ML estimates for known or invented materials

* rhombohedral dibismuth tritelluride [R-3m], Ti replacing Bi, at the allowed chemical potentials that minimize its formation energy: ML-r2SCAN+rVV10 with HSE06 band edges (remark: further charges may be stable) formation energy (EF = Eg/2) 0.53 eV
* rhombohedral BiO3Y [R3c], interstitial B atom: an ML model of the study of a defect (r2SCAN, against HSE06's band edges) (remark: further charges may be stable) formation energy of the defect with the Fermi level at mid-gap, under growth conditions that favour it 3.04 eV
* orthorhombic Fe3S4Sb3Se8 [Pmna], Fe self-interstitial, at the allowed chemical potentials that minimize its formation energy: ML-r2SCAN+rVV10 with HSE06 band edges (remark: further charges may be stable) formation energy (EF = Eg/2) 1.42 eV
* C7H14NNaO9P2 [P-1], Pd on Na's site: an ML model of the study of a defect (r2SCAN, against HSE06's band edges) (remark: further charges may be stable) formation energy of the defect with the Fermi level at mid-gap, under growth conditions that favour it 1.55 eV
* tetragonal Hf2Te5 [I4/m], Sb replacing Te, at the allowed chemical potentials that minimize its formation energy: ML-r2SCAN+rVV10 with HSE06 band edges (remark: further charges may be stable) formation energy (EF = Eg/2) 0.90 eV
* monoclinic GaPSiSr2 [P21/m], P monovacancy, at the allowed chemical potentials that minimize its formation energy: ML-r2SCAN+rVV10 with HSE06 band edges (remark: further charges may be stable) formation energy (EF = Eg/2) 0.24 eV
* orthorhombic HgINaTe [P212121], interstitial H atom: an ML model of the study of a defect (r2SCAN+rVV10, against HSE06's band edges) (remark: further charges may be stable) formation energy of the defect with the Fermi level at mid-gap, under growth conditions that favour it 1.71 eV
* MgHf2O5 [Cmcm], N on O's site, in the growth that favours it most: ML-r2SCAN with HSE06 band edges (remark: further charges may be stable) formation energy (EF = Eg/2) 1.14 eV
* monoclinic HgSeTl [P2/c], Tl monovacancy, at the allowed chemical potentials that minimize its formation energy: ML-r2SCAN with HSE06 band edges (remark: further charges may be stable) formation energy (EF = Eg/2) 0.35 eV
* triclinic C6H12MnN8O4 [P-1], Al replacing C, at the allowed chemical potentials that minimize its formation energy: ML-r2SCAN+rVV10 with HSE06 band edges (remark: further charges may be stable) formation energy (EF = Eg/2) 3.09 eV
* triclinic Cu4GeHg2S8Sn [P-1], Cu-on-Sn antisite, at the allowed chemical potentials that minimize its formation energy: ML-r2SCAN with HSE06 band edges (remark: further charges may be stable) formation energy (EF = Eg/2) 1.10 eV
* monoclinic Ca5P8 [C2/m], Sb replacing P, at the allowed chemical potentials that minimize its formation energy: ML-r2SCAN with HSE06 band edges (remark: further charges may be stable) formation energy (EF = Eg/2) 0.27 eV
* Ca5ZnO6 [C2], interstitial Co: an ML model of the study of a defect (r2SCAN, against HSE06's band edges) (remark: further charges may be stable) formation energy of the defect with the Fermi level at mid-gap, under growth conditions that favour it 2.71 eV
* rhombohedral O12SeTm6 [R-3], Sr replacing Tm, at the allowed chemical potentials that minimize its formation energy: ML-r2SCAN with HSE06 band edges (remark: further charges may be stable) formation energy (EF = Eg/2) 1.04 eV
* Ba2CaTe3 [Fddd], interstitial H: an ML model of the study of a defect (r2SCAN, against HSE06's band edges) (remark: further charges may be stable) formation energy of the defect with the Fermi level at mid-gap, under growth conditions that favour it 1.87 eV
* Si [Cmcm], Co on Si's site, in the growth that favours it most: ML-r2SCAN with HSE06 band edges (remark: further charges may be stable) formation energy (EF = Eg/2) 2.95 eV
* Mg2Al4Si5O18 [Cccm], interstitial H, in the growth that favours it most: ML-r2SCAN with HSE06 band edges (remark: further charges may be stable) formation energy (EF = Eg/2) 1.36 eV
* tetragonal Ba4In2Se5Te2 [P4/mbm], Pm replacing In, at the allowed chemical potentials that minimize its formation energy: ML-r2SCAN+rVV10 with HSE06 band edges (remark: further charges may be stable) formation energy (EF = Eg/2) 1.14 eV
* tetragonal Al2GeSe [I-42d], Br replacing Se, at the allowed chemical potentials that minimize its formation energy: ML-r2SCAN with HSE06 band edges (remark: further charges may be stable) formation energy (EF = Eg/2) 0.95 eV
* tetragonal Ba2HfO6Ti [P4/mmm], Br replacing O, at the allowed chemical potentials that minimize its formation energy: ML-r2SCAN with HSE06 band edges (remark: further charges may be stable) formation energy (EF = Eg/2) 1.37 eV
* orthorhombic ordered MgSe0.8S0.2 [Immm], O replacing Se, at the allowed chemical potentials that minimize its formation energy: ML-r2SCAN with HSE06 band edges (remark: further charges may be stable) formation energy (EF = Eg/2) 1.39 eV
* BaCa2O3 [Pnma], Ca vacancy, in the growth that favours it most: ML-r2SCAN with HSE06 band edges (remark: further charges may be stable) formation energy (EF = Eg/2) 0.19 eV
* triclinic Hf7O16Si [P1], interstitial Se atom: an ML model of the study of a defect (r2SCAN, against HSE06's band edges) (remark: further charges may be stable) formation energy of the defect with the Fermi level at mid-gap, under growth conditions that favour it 4.92 eV
* orthorhombic potassium metatitanate [Cmcm], Ba replacing K, at the allowed chemical potentials that minimize its formation energy: ML-r2SCAN with HSE06 band edges (remark: further charges may be stable) formation energy (EF = Eg/2) -1.03 eV